Machine-learning estimates for possibly hypothetical materials.

With ML-DFT (r2SCAN), we obtain for a neutral N vacancy (V_N) in monoclinic N4Na2NpTh [P2/m] (N-rich limit) a formation enthalpy of 2.36 eV.
Calculations on the (11-22) surface of HgWSe2 [P-6m2] with ML-r2SCAN+rVV10 yield an ionization potential (IP) of 4.92 eV.